Estimated by a model fitted to DFT

[estimated HSE06] bixbyite In2O3 (space group Ia-3), Zr on In's site next to interstitial K: binding energy (positive if they attract) (between neutral defects) = -0.3 eV
[ML-predicted HSE06] monoclinic HfO2, complex of a hafnium vacancy defect and arsenic substituting for hafnium: binding energy (positive if they attract) (As_Hf(-3) + v_Hf(-4) → As_Hf–v_Hf(-7)) = -1.52 eV
[ML-estimated HSE06] zincite (ZnO), complex of silicon substituting for zinc and phosphorus substituting for oxygen: binding energy (positive if they attract) (P_O(0) + Si_Zn(+2) → P_O–Si_Zn(+2)) = 0.24 eV
[ML-predicted HSE06] monoclinic Ga2O3, complex of copper at an interstitial site and copper at an interstitial site: binding energy (positive if they attract) (Cu_i(+2) + Cu_i(+2) → Cu_i–Cu_i(+4)) = -1 eV
[surrogate HSE06] theta-Al2O3, complex of lithium at an interstitial site and hydrogen at an interstitial site: binding energy (positive if they attract) (Fermi level at the conduction band's bottom) = 0.56 eV
[surrogate HSE06] alpha-Ge, complex of a substitutional nitrogen atom and a substitutional bismuth atom: binding energy (positive if they attract) (Fermi level at the valence band's top) = 0.63 eV
[estimated HSE06] InGaZnO4 (space group P2/m), complex of a zinc vacancy defect and yttrium substituting for zinc, ordered alloy: binding energy (positive if they attract) (Y_Zn(+1) + v_Zn(+1) → Y_Zn–v_Zn(+2)) = -0.09 eV
[estimated HSE06] wurtzite AlN, complex of iron at an interstitial site and a nitrogen vacancy defect: binding energy (positive if they attract) (v_N(+2) + Fe_i(+2) → v_N–Fe_i(+4)) = -1.21 eV
[ML-predicted HSE06] rutile SnO2, complex of hafnium substituting for tin and germanium substituting for tin: binding energy (positive if they attract) (Ge_Sn(+1) + Hf_Sn(0) → Ge_Sn–Hf_Sn(+1)) = 0.18 eV
[ML-estimated HSE06] sinoite (Si2N2O), complex of titanium substituting for silicon and strontium substituting for silicon: binding energy (positive if they attract) (between neutral defects) = 0.87 eV
[estimated HSE06] alpha-quartz SiO2 (space group P3221), F on O's site next to interstitial C: binding energy (positive if they attract) (F_O(+1) + C_i(0) → F_O–C_i(+1)) = 1.68 eV
[ML-estimated HSE06] 4H-SiC, complex of silicon on the carbon site and gold substituting for silicon: binding energy (positive if they attract) (Fermi level at the valence band's top) = 2.52 eV
[ML-estimated HSE06] bixbyite Y2O3, complex of hydrogen at an interstitial site and selenium substituting for oxygen: binding energy (positive if they attract) (Se_O(0) + H_i(-1) → Se_O–H_i(-1)) = 0.25 eV
[estimated HSE06] wurtzite GaN (space group P63mc), complex of scandium substituting for gallium and niobium substituting for gallium: binding energy (positive if they attract) (Nb_Ga(+2) + Sc_Ga(0) → Nb_Ga–Sc_Ga(+2)) = 0.2 eV
[estimated HSE06] CaF2 (space group Fm-3m), complex of phosphorus substituting for calcium and oxygen substituting for fluorine: binding energy (positive if they attract) (O_F(-1) + P_Ca(-3) → O_F–P_Ca(-4)) = -0.55 eV
[ML-predicted HSE06] CuAu-I ordered In0.5Ga0.5As (space group P-4m2), complex of titanium substituting for indium and silicon substituting for gallium, ordered alloy: binding energy (positive if they attract) (Si_Ga(+1) + Ti_In(+1) → Si_Ga–Ti_In(+2)) = -0.29 eV
[ML-HSE06] zircon-type ZrSiO4, complex of titanium substituting for zirconium and tellurium substituting for oxygen: binding energy (positive if they attract) (Te_O(+4) + Ti_Zr(0) → Te_O–Ti_Zr(+4)) = 1.17 eV
[surrogate HSE06] ordered Hf0.5Zr0.5O2 (space group Pc), complex of tungsten substituting for hafnium and iron substituting for hafnium, ordered alloy: binding energy (positive if they attract) (Fe_Hf(-2) + W_Hf(-3) → Fe_Hf–W_Hf(-5)) = -0.55 eV
[ML-estimated HSE06] h-BN (space group P63/mmc), F on N's site next to Y on B's site: binding energy (positive if they attract) (F_N(-2) + Y_B(0) → F_N–Y_B(-2)) = 3.57 eV
[estimated HSE06] zinc-blende GaAs (space group F-43m), complex of lithium at an interstitial site and selenium substituting for arsenic: binding energy (positive if they attract) (Se_As(+1) + Li_i(+1) + 2 e⁻ → Se_As–Li_i(0)) = -0.12 eV
[ML-HSE06] cubic BAs (space group F-43m), Cd on B's site next to N on As's site: binding energy (positive if they attract) (Cd_B(-1) + N_As(0) → Cd_B–N_As(-1)) = 1.3 eV
[estimated HSE06] cubic GaSb, complex of iron substituting for gallium and fluorine substituting for antimony: binding energy (positive if they attract) (Fermi level at the conduction band's bottom) = 0.3 eV
[ML-estimated HSE06] zinc-blende GaP (space group F-43m), complex of oxygen substituting for phosphorus and carbon substituting for phosphorus: binding energy (positive if they attract) (C_P(-1) + O_P(+1) → C_P–O_P(0)) = 0.5 eV
[ML-HSE06] hafnon (HfSiO4), complex of indium substituting for hafnium and aluminum substituting for silicon: binding energy (positive if they attract) (between neutral defects) = 0.61 eV